Properties predicted by machine learning for real and hypothetical materials (not first-principles results):

When the GaSb(110) [F-43m]/CuGaSe2(110) [I-42d] interface is calculated with ML-r2SCAN+rVV10 (remark: this method failed a lab check), the work of separation (WoS) is 0.57 J m-2. When a RbI(100) [Fm-3m]/Ga2O3(10-11) [R-3c] stack is calculated with ML-r2SCAN+rVV10 with HSE06 band edges, the E_v(RbI) - E_v(Ga2O3) is 1.76 eV.